# Values estimated by a neural network for known or invented materials

Y₇ZrMo₄N₁₆(0 2 1̄) [P1̄] | ML-r²SCAN | ionization energy 3.7 eV
LiZn₂ScS₄(112̄0) [R3m] | ML-r²SCAN+rVV10 | ionization energy 5.9 eV
ErBCTe(1 0 0) [Cmce] | ML-r²SCAN+rVV10 (remark: 4f levels left out) | ionization energy 5.4 eV
GeS (germanium monosulfide) [P4̄2₁m], (1 0 0) face | ML-r²SCAN | ionization energy 5.1 eV
NTeBr(0 0 1) [P2₁2₁2₁] | ML-r²SCAN+rVV10 | ionization energy 6.5 eV
Sr4Nb4O13(O2) [P21], (001) surface | ML-r²SCAN | ionization energy 5.7 eV
Cs₁₄NaMg₈Cl₃₁(2 0 1̄) [C2/c] | ML-r²SCAN | ionization energy 6.2 eV
ZrO₂ (zirconia) [Pbca], (2 1 0) face | ML-r²SCAN | ionization energy 7.0 eV
Sr2CuScO4 [P4/mmm], (101) surface | ML-r²SCAN+U+rVV10 | ionization energy 3.8 eV
Rh2WO6 [R-3], (01-12) surface | ML-r²SCAN | ionization energy 5.7 eV
K2SrPaSe4 [P2/m], (111) surface | ML-r²SCAN+rVV10 | ionization energy 3.2 eV
K₃VO₄ (potassium orthovanadate) [P2₁3], (1 1 1) face | ML-r²SCAN | ionization energy 4.4 eV